Predictions of a model fitted to DFT for materials that may not exist

We ran ML-r2SCAN+rVV10 on Al₂InBiSe₆ (space group C2/c, No. 15) and found that its electron effective mass m* is 0.50 mₑ.
When Pd₇Sn₃Ni₆Al₃Sc (space group P2/m, No. 10) is calculated with ML-r2SCAN (remark: without LO-TO splitting), the top zone-centre optical mode is 327 cm^-1.